# ML estimates for possibly hypothetical materials (not simulated directly)

[ML-DFT-r2SCAN] Ba2Mg2CuP3 in Fdd2, neutral v_P, P-rich limit: formation energy = 3.28 eV
[ML-DFT-r2SCAN] Ca2MgZn4Ge3 in P-4m2, neutral Ge vacancy, Ge-rich: formation energy = 1.42 eV
[ML-DFT-PBEsol] La3IrZn2 in Pnma, neutral La vacancy, La-rich: formation energy = 2.32 eV
[ML-DFT-HSE06] PbMoO4 in I4_1/a, neutral v_O, O-rich limit: formation energy = 4.58 eV
[ML-DFT-r2SCAN] B2WO6 in P2/c, neutral v_W, W-rich limit: formation energy = 14.70 eV
[ML-DFT-r2SCAN] BiBO3 in Pnma, neutral v_O, O-rich limit: formation energy = 4.75 eV
[ML-r2SCAN+U] Ca3(AsO4)2 in P21/c, neutral O vacancy, O-rich: formation energy = 2.53 eV
[ML-r2SCAN+rVV10] ReHg7P16 in Amm2, neutral v_P, P-rich limit: formation energy = 0.81 eV
[ML-DFT-r2SCAN] LaVO4 in C2/m, neutral Va_O, O-rich limit: formation energy = 5.08 eV
[ML-DFT-r2SCAN] BaLa5Ni3Mo3As3 in P4mm, neutral v_Mo, Mo-rich limit: formation energy = 1.19 eV
[ML-DFT-r2SCAN] Cu2BeIn2Se5 in C222_1, neutral v_Cu, Cu-rich limit: formation energy = 0.35 eV
[ML-r2SCAN+rVV10] ZnBeTe2 in P3m1, neutral v_Te, Te-rich limit: formation energy = 2.97 eV
[ML-DFT-r2SCAN] Y3ZrN4 in Pm-3m, neutral Y vacancy, Y-rich: formation energy = 4.24 eV
[ML-DFT-r2SCAN] KNi3O4 in Pm-3n, neutral v_O, O-rich limit: formation energy = 2.94 eV
[ML-r2SCAN+U] C8H16Mn3N6O16 in P-1, neutral v_O, O-rich limit: formation energy = 2.41 eV
[ML-DFT-r2SCAN] Al2Ir2O7 in Fd-3m, neutral O vacancy, O-rich: formation energy = 2.84 eV
[ML-DFT-r2SCAN] CuMo2O(SeO3)3 in Pmna, neutral Cu vacancy, Cu-rich: formation energy = 1.90 eV
[ML-DFT-r2SCAN] V3Te4 in R-3, neutral Va_Te, Te-rich limit: formation energy = 2.57 eV
[ML-r2SCAN+rVV10] RuAu3P3 in Pmn21, neutral Au vacancy, Au-rich: formation energy = 0.60 eV
[ML-DFT-r2SCAN] Sc3NiC4 in Immm, neutral v_Sc, Sc-rich limit: formation energy = 4.24 eV
[ML-DFT-r2SCAN] ZnIn2O4 in Imma, neutral v_O, O-rich limit: formation energy = 3.74 eV
[ML-r2SCAN+U] Mg2Ni2Ta2O9 in P-3c1, neutral v_O, O-rich limit: formation energy = 6.14 eV
[ML-DFT-r2SCAN] LaPdGa3 in I4mm, neutral v_Ga, Ga-rich limit: formation energy = 1.61 eV
[ML-DFT-HSE06] TlNbO4 in P2/c, neutral v_O, O-rich limit: formation energy = 2.31 eV